ML estimates for known or invented materials (not first-principles results):

Q: What does ML-r²SCAN give for Ge₆O (space group P3̄1m) (remark: without LO-TO splitting)?
A: The top zone-centre optical mode is 528 cm-1.

Task: estimate the ML-HSE result for Zn₂HgS₃ (space group Cc) (remark: without LO-TO splitting).
Answer: top zone-centre optical mode 333 cm-1

Q: What does ML-r2SCAN+rVV10 give for AuKSe₂ (space group P4/mbm) (remark: without LO-TO splitting)?
A: The top zone-centre optical mode is 234 cm-1.

Task: estimate the ML-r2SCAN+rVV10 result for LuSeBr (space group Pmmn) (remark: without LO-TO splitting).
Answer: top zone-centre optical mode 211 cm-1

Q: What does ML-r2SCAN+U give for Fe₂O₅As (space group P2/c) (remark: without LO-TO splitting)?
A: The top zone-centre optical mode is 845 cm-1.

Q: What does ML-r2SCAN+U give for Sr4PbMn3O12 (space group P42cm) (remark: without LO-TO splitting)?
A: The top zone-centre optical mode is 737 cm-1.

Task: estimate the ML-r2SCAN+U result for Ba3AlSn2Mo2O11 (space group Pnma) (remark: without LO-TO splitting).
Answer: top zone-centre optical mode 848 cm-1

Q: What does ML-r2SCAN+rVV10 give for Hg(C₄H₄N₂)(SCN) (space group P2₁) (remark: without LO-TO splitting)?
A: The top zone-centre optical mode is 3331 cm-1.

Task: estimate the ML-PBE0 result for Ba₇SrZnSi₁₂O₁₅C₆N₂₀ (space group P1) (remark: without LO-TO splitting).
Answer: top zone-centre optical mode 2333 cm-1

Q: What does ML-r²SCAN give for La2Ag2O2TeSe (space group P4mm) (remark: without LO-TO splitting)?
A: The top zone-centre optical mode is 414 cm-1.

Q: What does ML-r2SCAN+rVV10 give for BaGdAgSe2S (space group Cmcm) (remark: without LO-TO splitting)?
A: The top zone-centre optical mode is 246 cm-1.

Task: estimate the ML-r2SCAN+U result for PbMoRb₂O₆ (space group P2₁/c) (remark: without LO-TO splitting).
Answer: top zone-centre optical mode 801 cm-1

Q: What does ML-r2SCAN+U+rVV10 give for VPaO₅ (space group Pnma) (remark: without LO-TO splitting)?
A: The top zone-centre optical mode is 1001 cm-1.

Task: estimate the ML-r²SCAN result for InPbLiO₃ (space group P2₁/c) (remark: without LO-TO splitting).
Answer: top zone-centre optical mode 612 cm-1

Task: estimate the ML-r²SCAN result for Al₂AsO₈P (space group P3₂21) (remark: without LO-TO splitting).
Answer: top zone-centre optical mode 1195 cm-1

Task: estimate the ML-r²SCAN result for Fe₉Mo₂Hf (space group R3̄m) (remark: without LO-TO splitting).
Answer: top zone-centre optical mode 369 cm-1